ML estimates for known or invented materials (not first-principles results).

Formula & Theory & Remark & Result \\
\hline
In₀.₇₅Al₀.₂₅As₀.₈₇₅Sb₀.₁₂₅/In₀.₂₅Al₀.₇₅As₀.₅₆₂₅Sb₀.₄₃₇₅ interface, (001) orientation, at the in-plane lattice constant of GaSb & ML-HSE06 with spin–orbit coupling & this method failed a lab check & electron barrier from the first layer into the second 0.83 eV \\
cubic CaO (100)/columbite CaNb₂O₆ (010) stack & ML-r2SCAN+rVV10 with HSE06 band edges & - & valence offset (film less substrate) 1.30 eV \\